Estimates, from a fitted model

For each compound: ML-estimated thermal conductivity [W/(m K)]; ML-estimated formation enthalpy [eV per atom]
As₂S₀.₀₁O₄.₉₉: 10.0, -1.36
Cs₃Eu₂I₇: 0.66, -1.83
La₉Cl₂: 8.7, -0.71
YZnTe₃: 1.23, -1.05
AuFPbS3Sr: 0.64, -1.27
Ag₈SiO₆: 1.07, -0.73
Cu₃NbS₃.₇₉Se₀.₂₁: 3.46, -0.71
Cd0.97Zn0.03Te: 3.52, -0.51
EuGa2Pr2: 4.03, -0.58
Zr₁.₁₂Ir₀.₉₈Sb₀.₈₅₅In₀.₀₄₅: 6.1, -0.98
Ca₀.₈₁Mg₀.₁₉CO₃: 2.49, -2.47
Si₃Ni: 29.1, -0.21
VCu3Te2.86Se1.14: 2.25, -0.35
SiNiWO₆: 4.10, -2.27
BaAg₂SiSe₄: 0.469, -0.90
Ba0.56Sr0.44F2: 3.47, -4.20